crystal; symmetry; method; predicted bandgap [eV]
NiGeF6; P-1; ML-HSE; 6.1